ML-r²SCAN+rVV10 with HSE06 band edges predicts that a Cs-site vacancy in NbCs<sub>3</sub>Se<sub>2</sub>S<sub>2</sub> (Cmm2) (under the most favorable growth conditions for the defect) (remark: further charges may be stable) has a formation energy with Fermi level in mid gap of 0.57 eV. an ML model of the study of a defect (r²SCAN+rVV10, against HSE06's band edges) predicts that a Mg-on-Rb substitution in BeRb<sub>4</sub>Sb<sub>2</sub> (R-3m) (remark: further charges may be stable) has a defect's formation energy in mid-gap, under the growth that favours it of 1.08 eV. ML-r²SCAN with HSE06 band edges predicts that Zn on Mg's site in MgSe (R3m) (in the growth that favours it most) (remark: further charges may be stable) has a formation energy with Fermi level in mid gap of 0.12 eV. ML-r²SCAN with HSE06 band edges predicts that C on O's site in CaHf(BO3)2 (R-3) (in the growth that favours it most) (remark: further charges may be stable) has a formation energy with Fermi level in mid gap of 4.31 eV. ML-r²SCAN with HSE06 band edges gives a Li-on-Sr substitution in In<sub>2</sub>Sr<sub>2</sub>O<sub>5</sub> (C2/m) (under the most favorable growth conditions for the defect) (remark: further charges may be stable) a formation energy with Fermi level in mid gap of 0.92 eV. ML-r²SCAN+rVV10 with HSE06 band edges predicts that F on Se's site in Sn3GeSe4 (Pm) (in the growth that favours it most) (remark: further charges may be stable) has a formation energy with Fermi level in mid gap of 1.06 eV. ML-r²SCAN with HSE06 band edges predicts that an Al-on-Mg substitution in Zn<sub>2</sub>MgS<sub>3</sub> (Imm2) (under the most favorable growth conditions for the defect) (remark: further charges may be stable) has a formation energy with Fermi level in mid gap of -0.51 eV. ML-r²SCAN with HSE06 band edges predicts that a Be-on-Al substitution in ZnAlSb<sub>3</sub> (R32) (under the most favorable growth conditions for the defect) (remark: further charges may be stable) has a formation energy with Fermi level in mid gap of 0.39 eV. ML-r²SCAN with HSE06 band edges gives a H interstitial in HgCa<sub>2</sub>O<sub>3</sub> (P-3m1) (under the most favorable growth conditions for the defect) (remark: further charges may be stable) a formation energy with Fermi level in mid gap of 0.56 eV. ML-r²SCAN with HSE06 band edges predicts that a Tm-on-Y substitution in Y<sub>2</sub>O<sub>2</sub>S (P-3m1) (under the most favorable growth conditions for the defect) (remark: further charges may be stable) has a formation energy with Fermi level in mid gap of 0.10 eV. ML-r²SCAN+rVV10 with HSE06 band edges predicts that a Cl-site vacancy in HgCs<sub>2</sub>Cl<sub>4</sub> (I4/mmm) (under the most favorable growth conditions for the defect) (remark: further charges may be stable) has a formation energy with Fermi level in mid gap of 0.15 eV. ML-r²SCAN with HSE06 band edges predicts that a H-on-O substitution in Zr<sub>3</sub>Sr<sub>2</sub>O<sub>8</sub> (C2/m) (under the most favorable growth conditions for the defect) (remark: further charges may be stable) has a formation energy with Fermi level in mid gap of -0.30 eV. ML-r²SCAN with HSE06 band edges gives a B-on-Ge substitution in Mg<sub>2</sub>Ge (Fm-3m) (under the most favorable growth conditions for the defect) (remark: further charges may be stable) a formation energy with Fermi level in mid gap of 1.35 eV. an ML model of the study of a defect (r²SCAN, against HSE06's band edges) predicts that Ag on Ga's site in Ga8SbAs7 (F-43m) (remark: further charges may be stable) has a defect's formation energy in mid-gap, under the growth that favours it of 1.54 eV. ML-r²SCAN with HSE06 band edges gives Mg on Cu's site in Dy3CuGeSe7 (P63) (in the growth that favours it most) (remark: further charges may be stable) a formation energy with Fermi level in mid gap of 0.80 eV. ML-r²SCAN+rVV10 with HSE06 band edges predicts that a La-on-Ba substitution in BaS (F-43m) (under the most favorable growth conditions for the defect) (remark: further charges may be stable) has a formation energy with Fermi level in mid gap of -0.45 eV. an ML model of the study of a defect (r²SCAN+rVV10, against HSE06's band edges) gives La on Ca's site in Ca4Bi2O (I4/mmm) (remark: further charges may be stable) a defect's formation energy in mid-gap, under the growth that favours it of -0.14 eV. an ML model of the study of a defect (r²SCAN, against HSE06's band edges) predicts that Al on Zn's site in Zn3TeS2 (Cc) (remark: further charges may be stable) has a defect's formation energy in mid-gap, under the growth that favours it of 0.05 eV. ML-r²SCAN with HSE06 band edges predicts that an Al-on-Sn substitution in SnMg<sub>2</sub>GeP<sub>4</sub> (I-4) (under the most favorable growth conditions for the defect) (remark: further charges may be stable) has a formation energy with Fermi level in mid gap of 0.41 eV. ML-r²SCAN with HSE06 band edges gives a Cr-on-Ba substitution in IrBa<sub>3</sub>O<sub>6</sub> (Pna2<sub>1</sub>) (under the most favorable growth conditions for the defect) (remark: further charges may be stable) a formation energy with Fermi level in mid gap of 2.75 eV. ML-r²SCAN with HSE06 band edges predicts that N on Se's site in Ga2Se3 (Cc) (in the growth that favours it most) (remark: further charges may be stable) has a formation energy with Fermi level in mid gap of 1.62 eV. an ML model of the study of a defect (r²SCAN, against HSE06's band edges) predicts that interstitial Cl in Ba2Si5N8 (Pmn21) (remark: further charges may be stable) has a defect's formation energy in mid-gap, under the growth that favours it of 6.17 eV. ML-r²SCAN+rVV10 with HSE06 band edges gives Te on Bi's site in Bi2Te2Se (R-3m) (in the growth that favours it most) (remark: further charges may be stable) a formation energy with Fermi level in mid gap of 0.51 eV. an ML model of the study of a defect (r²SCAN+rVV10, against HSE06's band edges) predicts that a Br interstitial in As<sub>2</sub>Te<sub>2</sub>Se (R-3m) (remark: further charges may be stable) has a defect's formation energy in mid-gap, under the growth that favours it of 2.21 eV.